ML-HSE06 predicts that a strontium substitutional on silver in Ag4Rb2S3 (C2/m) (remark: further charges may be stable) has a transition level ε(1+/0) measured from the VBM of 0.9 eV.